formula, functional, rigid work of separation [J/m2]
Sc(10-10)/1L-α-In2Se3 (octahedral In down) contact, ML-r2SCAN+rVV10, 6.60